Surrogate-model predictions

| Compound | Space group | Case | Theory | Remark | Result |
|---|---|---|---|---|---|
| monoclinic HfO$_{2}$ | - | complex of Sr substituting for Hf and an interstitial Ni atom | ML-estimated HSE06 | shallow levels aren't counted | donor level (+/0) above E$_{v}$ 1.46 eV |
| HfZrO$_{4}$ | Pc | complex of La substituting for Zr and a vacancy on the Zr sublattice, modeled as an ordered alloy | surrogate HSE06 | shallow levels aren't counted | double acceptor level (-/2-) above E$_{v}$ 1.84 eV |
| wurtzite AlN | P63mc | interstitial Li next to interstitial Mn | ML-predicted HSE06 | shallow levels aren't counted | triple donor level (3+/2+) above E$_{v}$ 1.45 eV |
| 4H-SiC | P63mc | As on Si's site next to Se on Si's site | ML-predicted HSE06 | shallow levels aren't counted | acceptor level (0/-) above E$_{v}$ 3.12 eV |